Estimated by a model fitted to DFT

At the ML-estimated r2SCAN+rVV10 level, a film of face-centered cubic Pd(100) on cubic AlAs(110) (remark: this method failed a lab check: work of separation) shows a work of separation of 3.05 J/m². At the ML-estimated r2SCAN+rVV10 level, a film of orthorhombic CaZrO₃(010) on rhombohedral BaTiO₃(112̄0) shows a work of separation of 1.41 J/m². According to ML-estimated r2SCAN+rVV10, a film of CsCl-type TiRe(100) on thortveitite-type Lu₂Si₂O₇(110) (remark: this method failed a lab check: work of separation) has a work of separation of 1.48 J/m². At the ML-estimated r2SCAN+rVV10 level, Pt(111) on a FeB-type HfSi(210) substrate (remark: this method has passed no lab check, and failed one on pairs that react) shows a work of separation of 4.78 J/m².